Output of a DFT surrogate for possibly hypothetical materials.

Calculations on largely disordered RuZr on amorphous Al2O3 with 7 O/nm² between them with ML-r2SCAN (remark: a learned potential made the glass; this method failed a lab check) yield an effective work function of the metal on the dielectric of 3.96 eV.
Calculations on t-HfO2(001) with a delafossite PtCoO2(0001) overlayer with ML-r2SCAN+rVV10 (remark: this method failed a lab check) yield a work of separation W_sep of 2.96 J/m2.
Calculations on Zn2AgSc3(01-12) [P-3m1] with ML-r2SCAN yield a work function Φ of 3.77 eV.
With ML-HSE06, we obtain for C13H13N3O3 [Fm-3m] a predicted electronic band gap of 3.66 eV.
Calculations on V_S⁰ in TeNbS2 [P63/mmc] (S-rich conditions) with ML-r2SCAN yield a defect formation enthalpy ΔH_f of 2.00 eV.
With ML-r2SCAN+rVV10, we obtain for the interface between Sn(100) and Si3N4(10−10) (β-silicon nitride type) (remark: this method failed a lab check) a work of separation W_sep of 1.37 J/m2.
Calculations on the In0.625Ga0.375As0.6875P0.3125/Cd0.5Zn0.5Se heterojunction on InAs(001) with ML-HSE06 + SOC (remark: this method failed a lab check) yield a band offset VBM(first layer) − VBM(second layer) of 0.70 eV.
With ML-r2SCAN+rVV10, we obtain for Zn(0001) on HfO2(111) (baddeleyite structure) (remark: this method failed a lab check) a work of separation W_sep of 0.60 J/m2.
With ML-r2SCAN with HSE06 band edges, we obtain for a ZrTe3 contact on CdSe(000-1) (remark: this method failed a lab check) an n-type SBH of 0.41 eV.
Calculations on AgNi4La2Si3 [P-4m2] with ML-r2SCAN yield a predicted electronic band gap of 0.00 eV.
Calculations on the NaNbO3/LaScO3 heterojunction on YInO3(001) with an ML model of a dielectric-dependent hybrid + SOC (remark: this method failed a lab check) yield a band offset VBM(first layer) − VBM(second layer) of 0.17 eV.
Calculations on Cu_Nb in NbCu2KS4 [Ama2] (Δμ at the growth limit of lowest defect ΔH_f) with ML-r2SCAN+rVV10 with HSE06 band edges (remark: further charges may be stable) yield a midgap formation energy of 1.33 eV.
With ML-r2SCAN, we obtain for MgSc2As2 [P4/mbm] a room-temperature resistivity of 50 μΩ·cm.
Calculations on Ag6SbAsS6(10-11) [R3] (from the bulk band edges) with ML-HSE06 yield an ionization potential of 5.82 eV.
Calculations on the (211) surface of La2Ir [Fm-3m] with ML-r2SCAN+rVV10 yield a work function Φ of 2.66 eV.
Calculations on non-crystalline (La2O3)0.368(HfO2)0.611(P2O5)0.021 with ML-r2SCAN+rVV10 (remark: a learned potential made the glass) yield a formation energy of -3.74 eV/atom.
Calculations on Mg2Gd2O5 [Pnnm] with ML-r2SCAN yield a clamped-ion dielectric permittivity ε(∞) of 3.78.
With ML-HSE06 + SOC, we obtain for the ZnTe0.125Se0.875/Al0.25Ga0.75As0.375P0.625 heterojunction on Si0.75Ge0.25(110) (remark: this method failed a lab check) a band offset CBM(second layer) − CBM(first layer) of 0.15 eV.
Calculations on non-crystalline Si0.92Mg0.08O0.574N0.897 with ML-r2SCAN+rVV10 (remark: a learned potential made the glass) yield a density (d) of 2.84 g/cm³.
With ML-r2SCAN, we obtain for TiSi on amorphous Al2O3 (remark: a learned potential made the glass) a work of separation W_sep without relaxation of 1.76 J/m2.
Calculations on γ-pentaniobium trisilicide(11-22) with ML-RPBE yield an adsorption energy of OOH calculated with the RPBE functional of 1.87 eV.
Calculations on two-layer ZnF(OH) with ML-r2SCAN+rVV10 (remark: this method failed a lab check) yield an ideal work of separation of 0.658 J/m2.
With ML-r2SCANh, we obtain for Cd3Zn6As4Se10O9 [Amm2] a clamped-ion dielectric permittivity ε(∞) of 4.90.
With ML-r2SCAN, we obtain for Fe8CoCu3O16 [Pmna] (remark: without LO-TO splitting) a top zone-centre optical mode of 675 cm-1.